formula & space group & method & result \\
\hline
Rb6Tb9Sn6Ge14 & Immm & ML-DFT-r2SCAN & product of resistivity and electron mean free path along the least favourable axis 227 ×10⁻¹⁶ Ω m² \\
Pu2Rh2In & P4/mbm & ML-DFT-r2SCAN & N(EF) with SOC 1.4 per eV per atom \\